These calculated values have been blurred a little, so none is exact

Within approximate HSE06, P interstitial [-1] in LaAlO3 (R-3c) (rhombohedral) (remark: r2SCAN's barrier changed by -0.32 eV from the smaller supercell to the larger, so it may not be converged in the cell's size) is found to have a rate-limiting migration barrier (in all three dimensions) of 1.69 eV.